# Predictions of a model fitted to DFT for possibly hypothetical materials (not first-principles results)

amorphous Ge26S74 was studied in ML-r2SCAN+D3 (remark: a learned potential made the glass), where its predicted band gap excluding tail states equals 2.44 eV.
Within ML-DFT-r2SCAN, Ni2Zr7O16 (space group R-3) is found to have an orientation-averaged linear expansion coefficient α(300 K) of 7.9 ×10⁻⁶ K⁻¹.
orthorhombic O3SiZn (space group Amm2) was studied in ML-DFT-r2SCAN, where its high-frequency dielectric constant ε_∞ equals 2.58.
Within ML-DFT-r2SCAN, tetragonal In2SrTi4 (space group I4/mmm) is found to have an unscreened plasma frequency of 1.89 eV.
Within ML-RPBE, monoclinic B8P8PdSi15 (100) (space group C2) is found to have a DFT (RPBE) adsorption energy for C* of 2.53 eV.
Within ML-DFT-r2SCAN, a dilute Bi solute in Cu (space group Fm-3m) is found to have a solution energy E_sol (elemental solute reference) of 1.93 eV.
amorphous As94Si6 oxide was studied in ML-r2SCAN+rVV10 (remark: a learned potential made the glass), where its density equals 3.98 g/cc.
Within ML-r2SCAN on a learned potential's paths, O vacancy diffusion in Rh2O3(II)-type Ga2O3 (ion charge: -2, path: the easiest) is found to have an E_mig of 1.14 eV.